# Machine-learning estimates for real and hypothetical materials (not first-principles results)

formula	symmetry	theory	v$_t$ [km/s]
Y2MnCuBi	P4/mmm	ML-r2SCAN	2.27
Sc$_{10}$AlPdPt$_{12}$	I4mm, no. 107	ML-r2SCAN	2.03
Ca$_3$Cu$_2$Si$_3$	Cmcm, no. 63	ML-r2SCAN	3.37
ZrAlMg$_2$	P4/nmm, no. 129	ML-r2SCAN+rVV10	3.59
Ac$_2$O$_2$(CN$_2$)	P$\bar{3}$m1, no. 164	ML-r2SCAN	1.67
Hf$_6$PtAs$_2$	P$\bar{6}$2m, no. 189	ML-r2SCAN	2.44
SmPO$_4$	P6$_4$22, no. 181	ML-r2SCAN	3.43
Th3Sc3Cr2Ru8	I-4m2	ML-r2SCAN	2.22
Ba2Ge6O13	P6322	ML-r2SCAN+U	3.19
N2Rh	Fd-3m	ML-r2SCAN	3.76
ordered CeSi$_{0.6}$Sn$_{0.4}$Ni	I4$_1$md, no. 109	ML-r2SCAN	2.13
TlNb$_{12}$Te$_{16}$	Cm, no. 8	ML-r2SCAN+rVV10	2.30